P63/mmc WS2(0001) on I-42d CuGaSe2(110) by ML-r2SCAN+rVV10 with HSE06 band edges => barrier height for holes going from WS2 to CuGaSe2 0.17 eV
LiRhO2(0001) [R-3m] grown on ZnTiO3(10-14) [R-3] by ML-r2SCAN+rVV10 with HSE06 band edges => barrier height for holes going from LiRhO2 to ZnTiO3 2.82 eV
Ba2CaWO6(101) [I4/m] grown on PrBr3(10-10) [P63/m] by ML-r2SCAN+rVV10 with HSE06 band edges (remark: 4f levels left out) => barrier height for holes going from Ba2CaWO6 to PrBr3 1.28 eV
RbHoS2(10-14) [R-3m] grown on HfSiO4(101) [I41/amd] by ML-r2SCAN+rVV10 with HSE06 band edges (remark: 4f levels left out) => barrier height for holes going from RbHoS2 to HfSiO4 2.25 eV
P3121 AlAsO4(01-12) on I-42d CuGaSe2(110) by ML-r2SCAN+rVV10 with HSE06 band edges => barrier height for holes going from AlAsO4 to CuGaSe2 -3.69 eV
InP(100) [F-43m] grown on BaTe(100) [Fm-3m] by ML-r2SCAN+rVV10 with HSE06 band edges => barrier height for holes going from InP to BaTe 0.39 eV
P63/mmc MoTe2(0001) on R-3m NaScO2(0001) by ML-r2SCAN+rVV10 with HSE06 band edges => barrier height for holes going from MoTe2 to NaScO2 -0.16 eV
HgF2(111) [Fm-3m] grown on LaAlO3(110) [Pm-3m], lattice match 2 by ML-r2SCAN+rVV10 with HSE06 band edges => barrier height for holes going from HgF2 to LaAlO3 -1.42 eV
NaBr(100) [Fm-3m] grown on GeTe(110) [Fm-3m] by ML-r2SCAN+rVV10 with HSE06 band edges => barrier height for holes going from NaBr to GeTe -2.59 eV
YF3(010) [Pnma] grown on HfO2(001) [P42/nmc] by ML-r2SCAN+rVV10 with HSE06 band edges => barrier height for holes going from YF3 to HfO2 -2.28 eV
Ba2MgWO6(100) [Fm-3m] grown on AlInP2(001) [P-4m2] [zincblende (100)] by ML-r2SCAN+rVV10 with HSE06 band edges => barrier height for holes going from Ba2MgWO6 to AlInP2 -1.94 eV
XeF2(101) [I4/mmm] grown on Bi4Ge3O12(100) [I-43d] by ML-r2SCAN+rVV10 with HSE06 band edges => barrier height for holes going from XeF2 to Bi4Ge3O12 -0.78 eV